Neural-network predictions for possibly hypothetical materials (not calculations)

Compound & Space group & System & Functional & Remark & Result \\
\hline
monolayer BiOCl on Ni(111) & - & - & ML-r²SCAN+rVV10 & - & unrelaxed separation energy per unit area 0.51 J m⁻² \\
rhombohedral BiMg$_2$HfO$_6$ & #146 & - & ML-r2SCAN meta-GGA & - & CBM effective mass 1.54 mₑ \\
monoclinic CaTh$_4$N$_4$ & #10 & - & ML-r2SCAN meta-GGA & - & modulus of rigidity (G) 64 GPa \\
hexagonal Mg$_4$Zn$_3$ & #191 & (0001) surface & ML-BEEF-vdW, on RPBE's structures & - & ΔE_OH* (BEEF-vdW) -1.43 eV \\
orthorhombic La$_4$GaSi$_3$ & #25 & (110) surface & ML-r2SCAN meta-GGA & - & E$_{vac}$ − E$_F$ 2.78 eV \\
Ni3Ag on amorphous HfO2 & - & - & ML-r2SCAN meta-GGA & a learned potential made the glass & unrelaxed interfacial separation energy per unit area 1.10 J m⁻² \\
hexagonal ScCoAs & #186 & - & ML-r2SCAN meta-GGA & - & bulk modulus 123 GPa \\
tetragonal BaPtAuAs$_2$ & #129 & (101) surface & ML-r2SCAN meta-GGA & - & surface formation energy 0.65 J m⁻² \\
triclinic NaLiIn$_2$SiS$_6$ & #1 & - & ML-r2SCAN meta-GGA & - & m$_h$* 2.27 mₑ \\
cubic MgSiS & #215 & (100) surface, from the bulk band edges & ML-HSE06 hybrid DFT & - & ionization potential 5.05 eV \\
orthorhombic La$_2$Al$_4$Ga$_4$Cu$_9$ & #65 & - & ML-r2SCAN meta-GGA & - & room-temperature resistivity 17.2 μΩ cm \\
monoclinic Mg$_3$CdHg$_2$O$_6$ & #14 & - & ML-r2SCAN meta-GGA & - & E$_{form}$ -1.78 eV per atom \\